| Crystal | Symmetry | Case | Theory | Remark | Result |
|---|---|---|---|---|---|
| CaMgO2 | Fmm2, #42 | interstitial Al | an ML model of the study of a defect (r2SCAN, against HSE06's band edges) | further charges may be stable | defect formation energy at mid-gap under the most favorable growth conditions 1.8 eV |
| Pb3TiO6 | C2/m, #12 | F incorporated on the O sublattice, growth conditions giving the lowest defect formation energy | ML-r2SCAN with HSE06 band edges | further charges may be stable | defect formation energy at mid-gap -0.1 eV |
| TlAgPuS3 | Cmcm, #63 | S vacancy defect, growth conditions giving the lowest defect formation energy | ML-r2SCAN+rVV10 with HSE06 band edges | further charges may be stable | defect formation energy at mid-gap 1.3 eV |
| BiCdZnO2(PO4) | Pnma, #62 | Cl incorporated on the O sublattice, growth conditions giving the lowest defect formation energy | ML-r2SCAN with HSE06 band edges | further charges may be stable | defect formation energy at mid-gap 1.2 eV |
| Ga8SbAs7 | F-43m, #216 | interstitial Li | an ML model of the study of a defect (r2SCAN, against HSE06's band edges) | further charges may be stable | defect formation energy at mid-gap under the most favorable growth conditions 0.4 eV |
| β-RbCuC2 | - | interstitial Li | an ML model of the study of a defect (r2SCAN+rVV10, against HSE06's band edges) | further charges may be stable | defect formation energy at mid-gap under the most favorable growth conditions 0.4 eV |
| Hf3GeO8 | P-43m | interstitial Li | an ML model of the study of a defect (r2SCAN, against HSE06's band edges) | further charges may be stable | defect formation energy at mid-gap under the most favorable growth conditions 1.8 eV |
| BaO | Fm-3m, #225 | F incorporated on the O sublattice, growth conditions giving the lowest defect formation energy | ML-r2SCAN with HSE06 band edges | further charges may be stable | defect formation energy at mid-gap -1.4 eV |
| Bi2W3O12 | Pca2_1, #29 | interstitial F | an ML model of the study of a defect (r2SCAN, against HSE06's band edges) | further charges may be stable | defect formation energy at mid-gap under the most favorable growth conditions 1.6 eV |
| α-BiTaO4 | - | interstitial P | an ML model of the study of a defect (r2SCAN, against HSE06's band edges) | further charges may be stable | defect formation energy at mid-gap under the most favorable growth conditions 1.2 eV |
| CaSe2O5 | Pbcn | F on O's site, in the growth that favours it most | ML-r2SCAN with HSE06 band edges | further charges may be stable | defect formation energy at mid-gap 1.2 eV |
| CaYF5 | C2/c, #15 | Cr incorporated on the Y sublattice, growth conditions giving the lowest defect formation energy | ML-r2SCAN with HSE06 band edges | further charges may be stable | defect formation energy at mid-gap 0.7 eV |
| Cu2ZnGeSe2S2 | Pmn2_1, #31 | Sb incorporated on the Se sublattice, growth conditions giving the lowest defect formation energy | ML-r2SCAN with HSE06 band edges | further charges may be stable | defect formation energy at mid-gap 1.5 eV |
| GeBaAsP | I2_12_12_1, #24 | Se incorporated on the As sublattice, growth conditions giving the lowest defect formation energy | ML-r2SCAN with HSE06 band edges | further charges may be stable | defect formation energy at mid-gap 1.4 eV |
| Cd2(SeO3)2(SeO4) | P6_3/mmc, #194 | Cl incorporated on the Se sublattice | an ML model of the study of a defect (r2SCAN+rVV10, against HSE06's band edges) | further charges may be stable | defect formation energy at mid-gap under the most favorable growth conditions 1.5 eV |
| Hg2Bi3SbS10 | P1 | Bi vacancy, in the growth that favours it most | ML-r2SCAN+rVV10 with HSE06 band edges | further charges may be stable | defect formation energy at mid-gap 1.0 eV |
| Na4WSe4S | P2_12_12_1, #19 | Cl incorporated on the Se sublattice, growth conditions giving the lowest defect formation energy | ML-r2SCAN with HSE06 band edges | further charges may be stable | defect formation energy at mid-gap 0.7 eV |
| Mg2GaSbN4 | Pmn2_1, #31 | Rh incorporated on the Ga sublattice | an ML model of the study of a defect (r2SCAN, against HSE06's band edges) | further charges may be stable | defect formation energy at mid-gap under the most favorable growth conditions 4.1 eV |
| double perovskite Ca3TeO6 | - | Li incorporated on the Ca sublattice, growth conditions giving the lowest defect formation energy | ML-r2SCAN with HSE06 band edges | further charges may be stable | defect formation energy at mid-gap 0.0 eV |
| AgGe2AsS6 | C2/c | Ag vacancy, in the growth that favours it most | ML-r2SCAN+rVV10 with HSE06 band edges | further charges may be stable | defect formation energy at mid-gap 0.1 eV |
| TlYW2O8 | C2/c, #15 | S incorporated on the O sublattice | an ML model of the study of a defect (r2SCAN, against HSE06's band edges, with one trapped carrier's self-interaction removed) | further charges may be stable | defect formation energy at mid-gap under the most favorable growth conditions 2.0 eV |
| Ca2B2O5 | Ima2, #46 | Ca self-interstitial, growth conditions giving the lowest defect formation energy | ML-r2SCAN with HSE06 band edges | further charges may be stable | defect formation energy at mid-gap 3.0 eV |
| brannerite-type ThTi2O6 | - | S incorporated on the O sublattice | an ML model of the study of a defect (r2SCAN, against HSE06's band edges, with one trapped carrier's self-interaction removed) | further charges may be stable | defect formation energy at mid-gap under the most favorable growth conditions 1.2 eV |
| Hf2WO4(VO4)2 | Pbcn | interstitial O, in the growth that favours it most | ML-r2SCAN with HSE06 band edges | further charges may be stable | defect formation energy at mid-gap 2.4 eV |
| Y2Ge2O7 | Fd-3m, #227 | N incorporated on the O sublattice | an ML model of the study of a defect (r2SCAN, against HSE06's band edges) | further charges may be stable | defect formation energy at mid-gap under the most favorable growth conditions 2.7 eV |
| SrBi2Ta2O9 | Cmc2_1, #36 | W incorporated on the Ta sublattice, growth conditions giving the lowest defect formation energy | ML-r2SCAN with HSE06 band edges | further charges may be stable | defect formation energy at mid-gap -0.2 eV |
| Ag2Ga2SeS3 | C2, #5 | vanadium incorporated on the Ga sublattice | an ML model of the study of a defect (r2SCAN, against HSE06's band edges) | further charges may be stable | defect formation energy at mid-gap under the most favorable growth conditions 0.6 eV |
| Zn2Sn2As3P | C2, #5 | As vacancy defect, growth conditions giving the lowest defect formation energy | ML-r2SCAN+rVV10 with HSE06 band edges | further charges may be stable | defect formation energy at mid-gap 1.4 eV |
| Ge5Si11 | P1 | Sn on Ge's site, in the growth that favours it most | ML-r2SCAN with HSE06 band edges | further charges may be stable | defect formation energy at mid-gap 0.4 eV |
| HfTiON2 | I4mm | C on N's site | an ML model of the study of a defect (r2SCAN, against HSE06's band edges) | further charges may be stable | defect formation energy at mid-gap under the most favorable growth conditions 2.5 eV |
| CsIO3 | R3m, #160 | I self-interstitial, growth conditions giving the lowest defect formation energy | ML-r2SCAN with HSE06 band edges | further charges may be stable | defect formation energy at mid-gap 3.5 eV |
| BaHfF6 | Cmme | interstitial H, in the growth that favours it most | ML-r2SCAN with HSE06 band edges | further charges may be stable | defect formation energy at mid-gap 1.1 eV |